These calculated values have been blurred a little, so none is exact

At the approximate r2SCAN meta-GGA level, vacancy-assisted diffusion of substitutional Sn on Rh sites in Rh (rhodium) shows a 3D migration energy barrier E_m of 2.13 eV.

At the approximate r2SCAN meta-GGA level, vacancy-assisted diffusion of substitutional Sc on Y sites in rhombohedral yttrium oxyfluoride (R-3m) (triply negative) shows a migration energy in the (0 0 1) plane of 3.05 eV.

According to approximate r2SCAN meta-GGA, migration of the Cu interstitial in ZnSe (zinc selenide) (singly positive) has a 3D migration energy barrier E_m of 0.79 eV.

According to approximate r2SCAN meta-GGA, S migration by the vacancy mechanism in ZnO (P63mc) (wurtzite, on O's site, paired with a vacancy of O, charge +2) has a migration energy in the (0 0 1) plane of 0.86 eV.